{"compound": "Sc dissolved in Co (hcp) at 600 K", "method": "ML-DFT (r2SCAN)", "grain boundary segregation free energy [eV]": -0.70}
{"compound": "S dissolved in W at 550 K", "method": "ML-DFT (r2SCAN)", "grain boundary segregation free energy [eV]": -2.93}
{"compound": "P dissolved in Al at 400 K", "method": "ML-DFT (r2SCAN)", "grain boundary segregation free energy [eV]": -0.63}
{"compound": "Ni dissolved in Rh at 600 K", "method": "ML-DFT (r2SCAN)", "grain boundary segregation free energy [eV]": -0.20}